LaNbO4 (lanthanum niobium oxide) (C2/c, no. 15) by ML-r²SCAN -> mh 2.30 m_0
CaMg2As2 (calcium magnesium arsenide) (P-3m1, no. 164), for T = 300 K by ML-r2SCAN+rVV10 -> isotopically pure lattice thermal conductivity 7.8 W/(m·K)
RuAl(110) on a PbWO4(001) (scheelite type) substrate by ML-r2SCAN+rVV10 (remark: this method failed a lab check) -> work of separation (WoS) 0.97 J m⁻²
melt-quenched amorphous Sr38.5Si6.7Al2.4O46.7N5.8 by ML-r2SCAN+rVV10 (remark: a learned potential made the glass) -> density (d) 4.31 g cm⁻³
Pt2I3BrCl4 (Cmmm, no. 65) by ML-r2SCAN+rVV10 -> mh 1.08 m_0
PbSn0.75Ti0.25O3/NaTa0.5Sb0.5O3 heterostructure grown on KTaO3(001) by an ML model of a dielectric-dependent hybrid+SOC (remark: this method failed a lab check) -> ΔEv (PbSn0.75Ti0.25O3 relative to NaTa0.5Sb0.5O3) 1.09 eV
Ba-Sr-Ir-Pt compound Ba9Sr3IrPt2 (P-1, no. 2) by ML-r²SCAN -> bulk modulus B 13.2 GPa
Ta12FeB4Ir3 (I4/m) by ML-r²SCAN -> room-temperature resistivity 70 μΩ·cm
ZnInGeAs3 (I-42d, no. 122) by ML-r2SCAN+rVV10 -> ΔHf -0.24 eV per atom
melt-quenched amorphous indium-germanium-antimony-selenium (9 at.% In, 4 at.% Ge, 7 at.% Sb and 80 at.% Se) by ML-r2SCAN with HSE06's shift (remark: a learned potential made the glass; this method failed a lab check) -> estimated Tauc band gap 1.30 eV
Au3O2Sb2 (P1, no. 1) by ML-r²SCAN -> modulus of elasticity in shear 13.5 GPa
amorphous Al2Ge2O7/ML WSe2 interface by ML-r2SCAN with hybrid band edges (remark: a learned potential made the glass; this method failed a lab check) -> conduction band offset (Al2Ge2O7 minus WSe2) 0.24 eV
Cu2AuTe3 (copper gold telluride) (Pnnm, no. 58), (100) facet by ML-r²SCAN -> surface energy γ 0.23 J m⁻²
Ba5Ta4O14 (barium tantalum oxide) (Amm2, no. 38) by ML-r²SCAN -> Drude plasma energy ħΩ_p 2.47 eV
Tl2SrBe2F8 (thallium strontium beryllium fluoride) (Pnc2, no. 30) by ML-HSE06+D3 (remark: without LO-TO splitting) -> highest phonon wavenumber at q = 0 (without LO–TO splitting) 903 cm⁻¹
Na4OI2(001) [I4/mmm] on ZnGa2Se4(001) [I-4] by ML-r2SCAN+rVV10 with HSE06 band edges -> ΔEv (Na4OI2 relative to ZnGa2Se4) -0.29 eV